Fm-3m LaN(100) on Fm-3m Cu(100), fit 4 was studied in ML-r2SCAN+rVV10 (remark: this method failed a lab check), where its work of separation equals 1.6 J/m². a tetragonal BaTiO3 (110)/orthorhombic SrH2 (100) stack was studied in ML-r2SCAN+rVV10 (remark: this method failed a lab check), where its work of separation equals 1.6 J/m². Within ML-r2SCAN+rVV10, a cubic MgO (100)/monoclinic ScNbO4 (11-1) stack (remark: this method failed a lab check) is found to have a work of separation of 1.2 J/m². Within ML-r2SCAN+rVV10, a cubic PbTiO3 (100)/orthorhombic Ta3N5 (110) stack (remark: this method failed a lab check) is found to have a work of separation of 1.8 J/m². a tetragonal BaO2 (001)/tetragonal K2MgH4 (001) stack was studied in ML-r2SCAN+rVV10 (remark: this method failed a lab check), where its work of separation equals 0.4 J/m². Within ML-r2SCAN+rVV10, an orthorhombic Ru2Si (100)/tetragonal AlInP2 (100) [zincblende (110)] stack (remark: this method failed a lab check) is found to have a work of separation of 3.5 J/m². Within ML-r2SCAN+rVV10, a tetragonal TiAl3 (001)/hexagonal InGaO3 (0001) stack (remark: this method failed a lab check) is found to have a work of separation of 2.7 J/m². Within ML-r2SCAN+rVV10, a monoclinic LiTa3O8 (010)/cubic AlP (110) stack (remark: this method failed a lab check) is found to have a work of separation of 1.1 J/m². an orthorhombic Y3TaO7 (110)/tetragonal CaO2 (001) stack, coincidence cell 2 was studied in ML-r2SCAN+rVV10 (remark: this method failed a lab check), where its work of separation equals 1.0 J/m². Fm-3m SrF2(111) on Fd-3m Si(111) was studied in ML-r2SCAN+rVV10 (remark: this method failed a lab check), where its work of separation equals 0.8 J/m². a rhombohedral BaSiF6 (10-10)/hexagonal ZnO (10-10) stack was studied in ML-r2SCAN+rVV10 (remark: this method failed a lab check), where its work of separation equals 0.6 J/m². Within ML-r2SCAN+rVV10, R-3m Bi3Se4(0001) on R-3m CuGaO2(01-12) (remark: this method failed a lab check) is found to have a work of separation of 0.5 J/m². Within ML-r2SCAN+rVV10, a cubic ZrRu (100)/trigonal AlAsO4 (01-12) stack (remark: this method failed a lab check) is found to have a work of separation of 3.2 J/m². Within ML-r2SCAN+rVV10, a cubic SrMg (100)/rhombohedral CuAlO2 (01-12) stack (remark: this method failed a lab check) is found to have a work of separation of 1.1 J/m². a tetragonal Ba3SiO5 (110)/orthorhombic LaRhO3 (110) stack was studied in ML-r2SCAN+rVV10 (remark: this method failed a lab check), where its work of separation equals 2.1 J/m². a hexagonal CuScO2 (11-20)/cubic Cu (110) stack, coincidence cell 4 was studied in ML-r2SCAN+rVV10 (remark: this method failed a lab check), where its work of separation equals 1.6 J/m². a tetragonal TaRu (110)/hexagonal TaB2 (10-11) stack, coincidence cell 2 was studied in ML-r2SCAN+rVV10 (remark: this method failed a lab check), where its work of separation equals 4.3 J/m². a monoclinic CuAl (11-2)/monoclinic ZrS3 (001) stack was studied in ML-r2SCAN+rVV10 (remark: this method failed a lab check), where its work of separation equals 1.2 J/m². Within ML-r2SCAN+rVV10, an orthorhombic Ag3Sn (100)/trigonal ZrS2 (0001) stack (remark: this method failed a lab check) is found to have a work of separation of 0.5 J/m². Within ML-r2SCAN+rVV10, a hexagonal CaAgAs (10-10)/hexagonal Li3P (0001) stack (remark: this method failed a lab check) is found to have a work of separation of 1.2 J/m². an orthorhombic SrSn (001)/tetragonal CuInSe2 (110) stack was studied in ML-r2SCAN+rVV10 (remark: this method failed a lab check), where its work of separation equals 1.0 J/m². Within ML-r2SCAN+rVV10, a cubic KMgH3 (110)/cubic SiGe (110) stack (remark: this method failed a lab check) is found to have a work of separation of 1.7 J/m². Within ML-r2SCAN+rVV10, a cubic ZrN (100)/trigonal GeO2 (10-10) stack (remark: this method failed a lab check) is found to have a work of separation of 3.0 J/m². a cubic LaTe (100)/tetragonal BaTe2 (100) stack was studied in ML-r2SCAN+rVV10 (remark: this method failed a lab check), where its work of separation equals 1.1 J/m². a cubic Si (100)/tetragonal Mo2N (100) stack was studied in ML-r2SCAN+rVV10 (remark: this method failed a lab check), where its work of separation equals 2.8 J/m². Within ML-r2SCAN+rVV10, Pm-3m TmIn3(111) on R-3c Al2O3(0001) (remark: this method failed a lab check) is found to have a work of separation of 1.3 J/m². an orthorhombic BaCu4S3 (011)/cubic C (110) stack, coincidence cell 2 was studied in ML-r2SCAN+rVV10 (remark: this method failed a lab check), where its work of separation equals 1.7 J/m². Within ML-r2SCAN+rVV10, Fdd2 Sr3P4(010) on R-3m PtCoO2(0001) (remark: this method failed a lab check) is found to have a work of separation of 3.3 J/m². an orthorhombic Cr3C2 (001)/rhombohedral GaF3 (10-14) stack was studied in ML-r2SCAN+rVV10 (remark: this method failed a lab check), where its work of separation equals 2.0 J/m². Within ML-r2SCAN+rVV10, a cubic Au (100)/cubic GeTe (100) stack, coincidence cell 2 (remark: this method failed a lab check) is found to have a work of separation of 1.3 J/m². Within ML-r2SCAN+rVV10, a cubic GaAs (110)/tetragonal MgSb2O6 (001) stack, coincidence cell 2 (remark: this method failed a lab check) is found to have a work of separation of 1.6 J/m². Within ML-r2SCAN+rVV10, Pnma LaScO3(001) on P31c Si3N4(10-10), fit 2 (remark: this method failed a lab check) is found to have a work of separation of 3.3 J/m².